Pm-3m LaMg(100) on P63/mmc WSe2(0001) / ML-r²SCAN+rVV10 / interface dipole -1.64 eV
Ta₂Ni₃Se₈ (space group Pbam, no. 55) / ML-r2SCAN / strongest infrared line 236 cm-1